compound  space group  case  theory  remark  result
a-Si0.71Y0.13Al0.09Ti0.07O1.45N0.3  -  -  ML-r2SCAN  a learned potential made the glass  estimated bandgap with tail states 2.7 eV
Dy2HfSe5  Pnma  (001) face, from the bulk band edges  ML-HSE06  4f levels left out  valence band maximum below the vacuum level 6.1 eV
amorphous C49Si30B15N6 at 2.914 g/cm³  -  -  ML-r2SCAN  a learned potential made the glass  DC dielectric constant 13
BeZnP2  Pca21  P_i migration, path: the easiest  ML-HSE06 on a learned potential's paths  -  activation barrier for hopping 0.7 eV